ML-r2SCAN+rVV10 predicts that amorphous Si16Ge4Se80 (remark: a learned potential made the glass) has a Young's modulus of 11.6 GPa.
ML-r2SCAN+rVV10 predicts that amorphous Sn61Ga19Ge20 oxide (remark: a learned potential made the glass) has a Young's modulus of 116 GPa.
ML-r2SCAN+rVV10 predicts that Si–Al–O–N glass (28.6 at.% Si, 11.7 at.% Al, 29.9 at.% O and 29.9 at.% N) (remark: a learned potential made the glass) has a Young's modulus of 174 GPa.
ML-r2SCAN+rVV10 gives Ti–Si–La–O glass (22.5 at.% Ti, 6.8 at.% Si, 4.8 at.% La and 65.9 at.% O) (remark: a learned potential made the glass) a Young's modulus of 101 GPa.
ML-r2SCAN+rVV10 predicts that amorphous Sn65Zn22Ga7In6 oxide (remark: a learned potential made the glass) has a Young's modulus of 122 GPa.
ML-r2SCAN+rVV10 gives Al–W–Zn–O glass (16.3 at.% Al, 10.6 at.% W, 8.5 at.% Zn and 64.7 at.% O) (remark: a learned potential made the glass) a Young's modulus of 76 GPa.
ML-r2SCAN+rVV10 gives Ta–La–Hf–O glass (17.43 at.% Ta, 14.8 at.% La, 0.66 at.% Hf and 67.11 at.% O) (remark: a learned potential made the glass) a Young's modulus of 86 GPa.
ML-DFT-r2SCAN gives non-crystalline FeCoB (atomic ratio Fe:Co:B = 56:36:8) (remark: a learned potential made the glass; the modulus is about 15% above a fully relaxed glass's) a Young's modulus of 158 GPa.
ML-r2SCAN+rVV10 gives Si–Y–Zr–O–N glass (20.9 at.% Si, 9.3 at.% Y, 7.1 at.% Zr, 47.6 at.% O and 15 at.% N) (remark: a learned potential made the glass) a Young's modulus of 113 GPa.
ML-r2SCAN+rVV10 predicts that amorphous Zr48Ta28Hf24 oxide (remark: a learned potential made the glass) has a Young's modulus of 128 GPa.
ML-r2SCAN+rVV10 predicts that Hf–K–Nb–Ba–O glass (24.3 at.% Hf, 5.8 at.% K, 4 at.% Nb, 2.2 at.% Ba and 63.7 at.% O) (remark: a learned potential made the glass) has a Young's modulus of 100 GPa.
ML-r2SCAN+rVV10 predicts that Ta–Al–O–N glass (31.4 at.% Ta, 3.9 at.% Al, 25.9 at.% O and 38.9 at.% N) (remark: a learned potential made the glass) has a Young's modulus of 150 GPa.